Estimates for ideal, clean interfaces

film of hexagonal Zr5Ge3(10-10) on W(110) (Im-3m) by ML-estimated r2SCAN+rVV10 => separation work 4.89 J/m^2
film of cubic Li(110) on rhombohedral Ba3As2O8(0001) by ML-estimated r2SCAN+rVV10 (remark: this method failed a lab check: work of separation) => separation work 0.73 J/m^2
film of rhombohedral Sr2NBr(0001) on tetragonal ZrSiO4(100) by ML-estimated r2SCAN+rVV10 => separation work 0.27 J/m^2
film of monoclinic MoO2(100) on hexagonal WC(10-10) by ML-estimated r2SCAN+rVV10 => separation work 2.08 J/m^2
film of cubic Nb3Au(110) on rhombohedral KLaS2(10-14) by ML-estimated r2SCAN+rVV10 (remark: this method failed a lab check: work of separation) => separation work 1.51 J/m^2
film of cubic La(110) on tetragonal MoO2(100) by ML-estimated r2SCAN+rVV10 => separation work 3.02 J/m^2
film of tetragonal Pd4S(100) on hexagonal V2AlC(0001) by ML-estimated r2SCAN+rVV10 => separation work 5.19 J/m^2
film of cubic HoRh(110) on hexagonal MoSe2(0001) by ML-estimated r2SCAN+rVV10 (remark: this method failed a lab check: work of separation) => separation work 1.22 J/m^2